Estimates, from a fitted model

Each compound, then its ML-estimated band gap [eV]
OTeZr | 1.2
BaFe2Se2.4S1.6O12 | 2.8
In1.98Ga0.02O3 | 3.3
C0.4Si0.6 | 2.0
Li<sub>0.8</sub>Cu<sub>1.2</sub>ZnSnS<sub>4</sub> | 1.8
Mg3Sb4S9 | 1.9
calcium copper molybdenum oxide (Ca<sub>2</sub>CuMoO<sub>6</sub>) (P2<sub>1</sub>/c, No. 14) | 1.8
CdH<sub>3</sub>S<sub>2</sub>N<sub>3</sub>O<sub>4</sub> | 5.0
indium gallium tin sulfide (In<sub>0.2</sub>Ga<sub>1.8</sub>Sn<sub>2</sub>S<sub>5</sub>) | 2.0
Cd<sub>12</sub>Ge<sub>17</sub>(Dy<sub>4</sub>O<sub>29</sub>)<sub>2</sub> | 4.0
Na2Zr3O7 | 5.1
LiZn3Sn2As5 | 0.79
Cs<sub>0.85</sub>Rb<sub>0.15</sub>AsSe<sub>2</sub> | 1.8
GeS0.36Se0.64 | 1.3
La2LuSF7 | 4.6
Zn0.9Cd0.1Cr2Se4 | 1.3
AgAl(SeO<sub>4</sub>)<sub>2</sub> | 3.7
K<sub>3</sub>As<sub>0.99</sub>P<sub>0.01</sub> | 0.9
CsGe0.14Sn0.86Cl3 | 2.6
Ag<sub>3</sub>P<sub>0.9</sub>V<sub>0.1</sub>S<sub>4</sub> | 2.1
CdSiSb<sub>2</sub> | 1.0
rubidium titanium silver selenide (Rb<sub>2</sub>TiAg<sub>2</sub>Se<sub>4</sub>) (P4<sub>2</sub>/mcm, No. 132) | 1.9
CsLu<sub>2</sub>K<sub>2</sub>NbS<sub>7</sub> | 2.2
lanthanum bismuth sulfide (La<sub>0.2</sub>Bi<sub>1.8</sub>S<sub>3</sub>) | 1.0
Ca<sub>10</sub>AgAs<sub>7</sub>O<sub>28</sub> | 4.1
Ga<sub>1.25</sub>In<sub>3.75</sub>C<sub>3</sub>N | 1.2
barium neodymium cadmium sulfide (BaNd<sub>2</sub>CdS<sub>5</sub>) | 2.4
sodium samarium oxide (NaSmO<sub>2</sub>) | 5.4
potassium sodium iridium oxide (K<sub>0.4</sub>Na<sub>3.6</sub>IrO<sub>4</sub>) | 1.1
aluminum zinc magnesium sulfide (Al<sub>2</sub>Zn<sub>0.98</sub>Mg<sub>0.02</sub>S<sub>4</sub>) | 3.6
SiPbSe<sub>3</sub> | 1.9
CsRb4Ge3Pt2Br15 | 2.0